# ML estimates (not calculations)

Al2Se2S in No. 44 | ML-r2SCAN+rVV10 and r2SCAN | αh: 1.49
CrGeF7 in No. 4 | ML-r²SCAN | αh: 12.4
La4Nd2P12O39 in Pmma | ML-r²SCAN | αh: 12.6
ThPtGe in No. 216 | ML-r²SCAN | αh: 0.129
RaCO3 in No. 59 | ML-r²SCAN | αh: 8.8
ZnAs2 in No. 33 | ML-r²SCAN | αh: 0.176
SrYAgTe2S in No. 63 | ML-r2SCAN+rVV10 and r2SCAN | αh: 1.14
C12H10Br2O3 in P-1 | ML-r2SCAN+rVV10 and r2SCAN | αh: 3.9